Estimates for ideal, clean interfaces

formula & functional & work of separation (WoS) [J m⁻²] \\
\hline
monoclinic Ga4GeO8(001)/chalcopyrite ZnSnSb2(110) interface & surrogate r2SCAN+rVV10 & 1.11 \\
monoclinic TaTe2(20-1)/monoclinic Pt3Si(11-1) interface & surrogate r2SCAN+rVV10 & 1.18 \\